Surrogate-model predictions for materials that may not exist:

1. SnNi43Cu8Sc7 (space group P4/mmm): ML-DFT (r2SCAN) absolute DOS spin polarization at EF 53.2 %
2. Rb8F5Cl3 (space group Cc): ML-r²SCAN+rVV10 shifted to the HSE06 gap birefringence Δn at 589 nm 0.0020
3. NiCaP2O7 (space group P-1): ML-r²SCAN+U energy of the next same-spin conduction band above the lowest conduction band 0.01 eV
4. CuRuNi6 (space group P4/mmm): ML-DFT (r2SCAN) L* 86.7
5. W2Ag2CoSr5O14 (space group Pmma): ML-r²SCAN shifted to the HSE06 gap direct optical absorption onset E_onset at 1 μm⁻¹ 1.47 eV
6. Cr12SnP12W3O51 (space group P4/mmm): ML-r²SCAN+U largest spin magnetic moment in an atom-centered sphere 2.98 μ_B
7. Al3Fe5Sr8O20 (space group P2_1/c): ML-r²SCAN+U stiffness matrix element C11 196 GPa
8. Pd13GaAl7Y (space group Pm-3m): ML-DFT (r2SCAN) reflectivity (550 nm) 48.9 %
9. Ti3Nb3Si3B6C (space group Fmmm): ML-DFT (r2SCAN) L* 76.5
10. ZnSr3O4 (space group Cmmm): ML-r²SCAN+SOC r²SCAN bandgap including SOC 2.54 eV
11. InPrF6 (space group Pnma): ML-DFT (r2SCAN) mean sound velocity vm 2.91 km/s
12. BiLiRb2Br6 (space group P-3m1): ML-r²SCAN+rVV10 shifted to the HSE06 gap refractive index n (λ = 589 nm) 2.03